Approximate values: calculated results with some random noise added.

For a system consisting of F on C's site next to interstitial O in 4H-SiC (P63mc) (remark: at or just beyond a band edge in HSE06), the approximate HSE06 transition level ε(-1/0) measured down from the CBM is about 0.16 eV.
Note that the approximate HSE06 transition level ε(+1/+2) measured down from the CBM for Al on Hf's site next to Zr on Hf's site in HfO2 (Pca21) (remark: the host may rearrange around Al_Hf–Zr_Hf(+2)) is 5.5 eV.
Approximate HSE06 puts the transition level ε(-2/-1) measured down from the CBM for the (N_O + Mg_Ga) complex in monoclinic Ga2O3 at 1.2 eV.
For reference, the approximate HSE06 transition level ε(-3/-2) measured down from the CBM for the (v_O + F_O) complex in Si2N2O (Cmc21) (remark: at or just beyond a band edge in HSE06) is -0.21 eV.
The approximate HSE06 data give the transition level ε(+4/+6) measured down from the CBM for N on O's site next to Y on Zr's site in monoclinic ZrO2 (P21/c) (remark: N_O–Y_Zr(+6) has rearranged away from the named sites; the host may rearrange around N_O–Y_Zr(+6); N_O–Y_Zr(+6) may not be converged) as 4.77 eV.
